Estimated by a model fitted to DFT

ML-r2SCAN+rVV10 run on AgMg(110)/B-terminated hafnium diboride (0001) (aluminium diboride structure) interface (remark: this method has passed no lab check, and failed one on pairs that react) finished: ideal work of separation = 3.1 J/m²